1. NaSrTbSi₂O₇ in P3m1: ML-r²SCAN (remark: without LO-TO splitting) highest optical phonon frequency at Γ 1072 cm^-1